Machine-learning estimates, not calculations

estimated r²SCAN+rVV10 gives hexagonal Nb3S4(10-10) on a cubic InSb(100) substrate (remark: this method failed a lab check: work of separation) a work of interfacial separation of 1.24 J m-2.
estimated r²SCAN+rVV10 predicts that cubic Co2MnSi(110) on an orthorhombic Pd3B(001) substrate has a work of interfacial separation of 3.69 J m-2.